| compound | space group | functional | elastic constant (C33) [GPa] |
|---|---|---|---|
| HfNi₂Ir | P4/mmm | ML-r²SCAN | 337 |
| Zr3RhCu2 | Cmmm | ML-r²SCAN | 181 |
| HfTeS | P3m1 | ML-r2SCAN+rVV10 | 31 |
| Tb₃TcO₇ | Amm2 | ML-r2SCAN and HSE06 | 201 |
| TiTa₆Pd | Amm2 | ML-r²SCAN | 281 |
| CaBr₂·2H₂O | C2/m | ML-r2SCAN+rVV10 | 30 |
| Hf₁₀AlBW₄Au₄ | P4/mmm | ML-r²SCAN | 237 |
| LaYFeRhO₆ | P2₁ | ML-r2SCAN+U | 278 |
| SrPdAl | P4/nmm | ML-r2SCAN+rVV10 | 44 |
| Y₈Zn | I4/mmm | ML-r²SCAN | 53 |
| CoPtTeO₆ | C2/m | ML-r2SCAN+U | 199 |
| Zr8Ti3V3Si6Ge8 | Pmc21 | ML-r²SCAN | 269 |